# A fitted model's guesses for possibly hypothetical materials

[ML-HSE06 with spin–orbit coupling] junction between Ge0.28125Si0.71875 and Ge, pseudomorphic on Si0.75Ge0.25(001) (remark: this method failed a lab check): Ev(Si0.71875Ge0.28125) - Ev(Ge) = -0.76 eV
[ML-HSE06 with spin–orbit coupling] junction between Ge0.28125Si0.71875 and Ge0.5Si0.5, pseudomorphic on Si0.75Ge0.25(001) (remark: this method failed a lab check): Ev(Si0.71875Ge0.28125) - Ev(Si0.5Ge0.5) = -0.22 eV
[ML-HSE06 with spin–orbit coupling] junction between Ga0.875Al0.125N and In0.375Al0.1875Ga0.4375N, pseudomorphic on AlN(0001) (remark: this method failed a lab check): Ev(Al0.125Ga0.875N) - Ev(In0.375Al0.1875Ga0.4375N) = -0.42 eV
[ML-HSE06 with spin–orbit coupling] Si0.15625Ge0.84375/As on Si0.25Ge0.75(001) (remark: this method failed a lab check): Ev(Si0.15625Ge0.84375) - Ev(As) = 0.72 eV
[ML-HSE06 with spin–orbit coupling] junction between In0.875Ga0.125As0.4375P0.5625 and InP, pseudomorphic on InP(001) (remark: this method failed a lab check): Ev(In0.875Ga0.125As0.4375P0.5625) - Ev(InP) = 0.25 eV
[ML-HSE06 with spin–orbit coupling] junction between ZnTe0.625S0.375 and In0.125Al0.875As0.4375Sb0.5625, pseudomorphic on InP(001) (remark: this method failed a lab check): Ev(ZnS0.375Te0.625) - Ev(In0.125Al0.875As0.4375Sb0.5625) = -0.51 eV
[ML-HSE06 with spin–orbit coupling] junction between In0.25Ga0.75As0.1875Sb0.8125 and Ga0.5In0.5As, pseudomorphic on InAs0.5P0.5(001) (remark: this method failed a lab check): Ev(In0.25Ga0.75As0.1875Sb0.8125) - Ev(In0.5Ga0.5As) = 0.59 eV
[ML-HSE06 with spin–orbit coupling] junction between In0.1875Al0.125Ga0.6875As0.375P0.625 and Al0.75In0.25P, pseudomorphic on GaAs0.5P0.5(001) (remark: this method failed a lab check): Ev(In0.1875Al0.125Ga0.6875As0.375P0.625) - Ev(In0.25Al0.75P) = 0.61 eV
[ML-HSE06 with spin–orbit coupling] junction between In0.1875Al0.0625Ga0.75As and ZnTe, pseudomorphic on GaAs(001) (remark: this method failed a lab check): Ev(In0.1875Al0.0625Ga0.75As) - Ev(ZnTe) = -0.31 eV
[ML-HSE06 with spin–orbit coupling] junction between Ge0.53125Si0.46875 and Ge0.25Si0.75, pseudomorphic on Si0.25Ge0.75(110) (remark: this method failed a lab check): Ev(Si0.46875Ge0.53125) - Ev(Si0.75Ge0.25) = 0.15 eV
[ML-HSE06 with spin–orbit coupling] MgS0.8125Se0.1875/Al0.25Ga0.75As0.5625P0.4375 on GaAs(001) (remark: this method failed a lab check): Ev(MgS0.8125Se0.1875) - Ev(Al0.25Ga0.75As0.5625P0.4375) = -2.06 eV
[ML-HSE06 with spin–orbit coupling] In0.1875Al0.125Ga0.6875As0.875Sb0.125/Hg0.3125Mg0.6875S0.5Se0.5 on InP(001) (remark: this method failed a lab check): Ev(In0.1875Al0.125Ga0.6875As0.875Sb0.125) - Ev(Hg0.3125Mg0.6875S0.5Se0.5) = 1.43 eV
[ML-HSE06 with spin–orbit coupling] junction between Al0.875In0.125P and Ga0.6875Al0.3125As, pseudomorphic on GaAs(001) (remark: this method failed a lab check): Ev(In0.125Al0.875P) - Ev(Al0.3125Ga0.6875As) = -0.69 eV
[ML-HSE06 with spin–orbit coupling] junction between Al0.9375Ga0.0625As0.375Sb0.625 and Ga0.5In0.5As, pseudomorphic on GaSb(001) (remark: this method failed a lab check): Ev(Al0.9375Ga0.0625As0.375Sb0.625) - Ev(In0.5Ga0.5As) = -0.08 eV
[ML-HSE06 with spin–orbit coupling] junction between AlAs and AlSb0.25As0.75, pseudomorphic on Si0.5Ge0.5(110) (remark: this method failed a lab check): Ev(AlAs) - Ev(AlAs0.75Sb0.25) = -0.53 eV
[ML-HSE06 with spin–orbit coupling] junction between GaSb and Hg0.125Zn0.375Cd0.5Se0.5625Te0.4375, pseudomorphic on GaSb(001) (remark: this method failed a lab check): Ev(GaSb) - Ev(Hg0.125Zn0.375Cd0.5Se0.5625Te0.4375) = 0.90 eV
[ML-HSE06 with spin–orbit coupling] Si0.40625Ge0.59375/Si0.0625Ge0.9375 on Si0.25Ge0.75(001) (remark: this method failed a lab check): Ev(Si0.40625Ge0.59375) - Ev(Si0.0625Ge0.9375) = -0.30 eV
[ML-HSE06 with spin–orbit coupling] junction between Ga0.4375In0.5625As and ZnTe0.6875Se0.3125, pseudomorphic on In0.625Al0.375As(001) (remark: this method failed a lab check): Ev(In0.5625Ga0.4375As) - Ev(ZnSe0.3125Te0.6875) = 0.22 eV
[ML-HSE06 with spin–orbit coupling] GaAs0.1875Sb0.8125/InAs0.5P0.5 on In0.125Ga0.875As(001) (remark: this method failed a lab check): Ev(GaAs0.1875Sb0.8125) - Ev(InAs0.5P0.5) = 0.88 eV
[ML-HSE06 with spin–orbit coupling] junction between Hg0.8125Zn0.1875S and GaSb0.5As0.5, pseudomorphic on InP(001) (remark: this method failed a lab check): Ev(Zn0.1875Hg0.8125S) - Ev(GaAs0.5Sb0.5) = -0.95 eV
[ML-HSE06 with spin–orbit coupling] junction between Al0.4375Ga0.5625As0.5P0.5 and Al0.75In0.25P, pseudomorphic on In0.9375Ga0.0625P(110) (remark: this method failed a lab check): Ev(Al0.4375Ga0.5625As0.5P0.5) - Ev(In0.25Al0.75P) = 0.39 eV
[ML-HSE06 with spin–orbit coupling] junction between CdSe0.1875S0.8125 and Cd0.9375Mg0.0625S0.0625Se0.9375, pseudomorphic on InP(001) (remark: this method failed a lab check): Ev(CdS0.8125Se0.1875) - Ev(Cd0.9375Mg0.0625S0.0625Se0.9375) = -0.42 eV
[ML-HSE06 with spin–orbit coupling] In0.5625Al0.4375As0.25P0.75/In0.125Ga0.875As0.1875P0.8125 on In0.875Ga0.125As(001) (remark: this method failed a lab check): Ev(In0.5625Al0.4375As0.25P0.75) - Ev(In0.125Ga0.875As0.1875P0.8125) = -0.40 eV
[ML-HSE06 with spin–orbit coupling] junction between Ga0.875Al0.125P and In0.375Al0.3125Ga0.3125P, pseudomorphic on InP(001) (remark: this method failed a lab check): Ev(Al0.125Ga0.875P) - Ev(In0.375Al0.3125Ga0.3125P) = 0.28 eV